formula & symmetry & method & density of states effective mass for electrons [m0] \\
\hline
AsCeHLi & P4/nmm, no. 129 & ML-r2SCAN & 0.94 \\
lithium neodymium tetraphosphate & C2/c, no. 15 & ML-r2SCAN & 0.63 \\
Li4N3P & Cc, no. 9 & ML-r2SCAN & 1.12 \\
CeLi2O4Rb2 & C2/m, no. 12 & ML-r2SCAN & 31 \\
Ba3GdO6Rh & R-3c, no. 167 & ML-r2SCAN & 6.3 \\
CaTmIO6 & R3m & ML-r2SCAN & 0.64 \\
Ni3O12Se2Sr3 & P2_1/c, no. 14 & ML-r2SCAN & 0.50 \\
Br3SnTl & R3c, no. 161 & ML-r2SCAN+rVV10 & 2.8 \\
Al9AsO16 & P3, no. 143 & ML-r2SCAN & 0.48 \\
Cs2F3HMg & Immm, no. 71 & ML-r2SCAN & 1.36 \\
AlAuTe2 & P-1, no. 2 & ML-r2SCAN+rVV10 & 0.57 \\
BrClNa6O2 & Pm-3m, no. 221 & ML-r2SCAN & 0.39 \\
MgMnO6Tl2 & P2_1/c, no. 14 & ML-r2SCAN+U & 0.33 \\
C14Li8N2O8 & P-1, no. 2 & ML-r2SCAN+rVV10 & 6.3 \\
C19H15F3O2 & P-1, no. 2 & ML-r2SCAN+rVV10 & 7.9 \\
LiNa2Se6Tb2Y & R-3m, no. 166 & ML-r2SCAN+rVV10 & 1.06 \\